These calculated values have been blurred a little, so none is exact.

The approximate HSE06 + SOC prediction for the electron barrier from the first layer into the second of the junction between Cd0.125Zn0.875O and ZnO grown on Cd0.125Zn0.875O(0001) is 0.3 eV.
As for the junction between Al0.6875Ga0.3125As0.5625Sb0.4375 and In0.625Al0.375As grown on InP(001), the electron barrier from the first layer into the second with approximate HSE06 + SOC comes out at about -0.8 eV.
For the junction between Si0.6875Ge0.3125 and Ge grown on Si0.25Ge0.75(001), approximate HSE06 + SOC gives the electron barrier from the first layer into the second as about 0.5 eV.
If approximate HSE06 + SOC is used for InP/AlAs0.625Sb0.375 on InP(001), the resulting electron barrier from the first layer into the second is 0.34 eV.
Checked the approximate HSE06 + SOC electron barrier from the first layer into the second for the junction between InAs0.1875P0.8125 and InAs0.375P0.625 grown on InP(001) and got -0.1 eV.
The predicted electron barrier from the first layer into the second for the junction between In0.25Al0.75As0.375P0.625 and Al0.6875Ga0.3125As grown on GaAs(001), using approximate HSE06 + SOC, is -0.16 eV.
In this work, the electron barrier from the first layer into the second for Al0.5625Ga0.4375As0.625P0.0625Sb0.3125/Hg0.125Mg0.875S0.125Se0.875 on Hg0.4375Cd0.5625S(110) (remark: this method failed a lab check: barrier for electrons) at the approximate HSE06 + SOC level is -0.29 eV.
When the junction between In0.125Al0.0625Ga0.8125As and In0.625Ga0.375P grown on GaAs(001) is treated with approximate HSE06 + SOC, the electron barrier from the first layer into the second is 0.6 eV.
Our approximate dielectric-dependent hybrid + SOC estimate of the electron barrier from the first layer into the second for the junction between β-AlGaO3 and β-Al0.75Ga1.25O3 grown on β-Al0.75Ga1.25O3(010) is about -0.3 eV.
Within approximate HSE06 + SOC, the electron barrier from the first layer into the second for the junction between AlAs0.125P0.875 and GaAs0.4375P0.5625 grown on GaAs0.375P0.625(001) comes to 0.9 eV.
Q: What is the approximate HSE06 + SOC electron barrier from the first layer into the second for Al0.3125Ga0.6875Sb/AlSb on GaSb(001)? A: about 0.12 eV.
For the junction between SrTiO3 and LaGa0.75Y0.25O3 grown on LaGa0.75Y0.25O3(001) (remark: this method failed a lab check: barrier for electrons), we find the approximate dielectric-dependent hybrid + SOC electron barrier from the first layer into the second to be 2.35 eV.
At the approximate dielectric-dependent hybrid + SOC level, the electron barrier from the first layer into the second for the junction between K0.5Na0.5NbO3 and BaHf0.75Ti0.25O3 grown on PrScO3(001) (remark: this method failed a lab check: barrier for electrons) is 1.33 eV.
